Estimates, from a fitted model

Ca0.01Ni0.99H2O2 has an ML-estimated band gap that is 3.73 eV.
FeTeAs2 has an ML-estimated band gap that is 0.40 eV.